At the ML-r2SCAN and r2SCAN+rVV10 level, hexagonal ordered Ba0.25Ca0.75Se (P63/mmc) shows a total (electronic + ionic) dielectric constant of 11.